Output of a DFT surrogate for real and hypothetical materials (not calculations)

compound  space group  case  method  remark  result
Na2AuP2O7  C2/c, no. 15  -  ML-r²SCAN  -  effective mass of holes 10 mₑ
Ca3N2  C2/m  -  ML-r²SCAN  -  m_e* 0.3 mₑ
bcc Nb(110) grown on α-Ti3AlC2(0001)  -  -  ML-r2SCAN+rVV10  this method failed a lab check  ideal work of separation 4.2 J/m^2
GaAs/In0.25Al0.75P on InP(001)  -  -  ML-HSE06 + spin-orbit coupling  this method failed a lab check  valence band lineup (GaAs measured from In0.25Al0.75P) 0.7 eV
orthorhombic BaGeO3(001) with a β-Mo2N(001) overlayer  -  -  ML-r2SCAN+rVV10 with HSE06 band edges  this method failed a lab check  n-SBH 0.4 eV
LaY3O6  Ia-3, no. 206  -  ML-PBEsol  -  bulk modulus B_0 139 GPa
LaThSc16Ge4S16  I-4m2, no. 119  -  ML-r2SCAN+rVV10  without LO-TO splitting  highest optical phonon frequency at Γ 358 cm-1
La6YMg5  Cmmm, no. 65  -  ML-r²SCAN  -  bulk modulus B_0 33 GPa
a-As-S-Si (30 at.% S and 13 at.% Si, balance As)  -  -  ML-r2SCAN+D3  a learned potential made the glass  predicted E_g (without band tails) 1.7 eV
cubic SiGe(110) covered by cubic Li2Se(110)  -  -  ML-r2SCAN+rVV10 with HSE06 band edges  -  valence band lineup (Li2Se measured from SiGe) -2.4 eV
GeS  Cmcm, no. 63  (111) facet, from the bulk band edges  ML-HSE06  -  E_vac − E_VBM 5.0 eV
La2Au3Ga4Ir  P-4m2  -  ML-r²SCAN  -  bulk modulus B_0 109 GPa
a-HfO2 with a crystalline PtIr metal gate  -  -  ML-r²SCAN  a learned potential made the glass; this method failed a lab check  effective work function (EWF) 5.3 eV
AlGaN (Al fraction 0.4375)/InGaN (In fraction 0.25) heterojunction (substrate: GaN(0001))  -  -  ML-HSE06 + spin-orbit coupling  this method failed a lab check  conduction band lineup (In0.25Ga0.75N measured from Al0.4375Ga0.5625N) -1.2 eV
FeAl on β-Ga2O3(001)  -  -  ML-r²SCAN  -  energy per unit interface area -1.6 J/m^2
Al3Te4  R-3m, no. 166  (0001) facet  an ML model of the study of adsorption in HSE06 (starting from r2SCAN's structures)  -  hydrogen adsorption energy calculated with the HSE06 hybrid functional 0.7 eV